Surrogate-model predictions

Calculations on the $\mathrm{Y_{In}}$–$\mathrm{Ca_{In}}$ center in cubic indium sesquioxide with ML-estimated HSE06 hybrid DFT yield a binding energy (positive if they attract) (Ca_In(+1) + Y_In(0) → Ca_In–Y_In(+1)) of 0.17 eV.
With surrogate HSE06 hybrid DFT, we obtain for Ca on Al's site next to a vacancy of Al in θ-Al2O3 (C2/m) (remark: shallow levels aren't counted) a transition level above valence band (+1/0) of 0.84 eV.
With ML-predicted HSE06 hybrid DFT, we obtain for the $\mathrm{Co_{i}}$–$\mathrm{C_{O}}$ center in monoclinic zirconium oxide a binding energy (positive if they attract) (C_O(+1) + Co_i(+1) → C_O–Co_i(+2)) of 1.11 eV.
With surrogate HSE06 hybrid DFT, we obtain for the $\mathrm{Mn_{i}}$–$\mathrm{Li_{i}}$ center in ZB gallium monoarsenide a binding energy (positive if they attract) (Li_i(+1) + Mn_i(0) → Li_i–Mn_i(+1)) of 0.18 eV.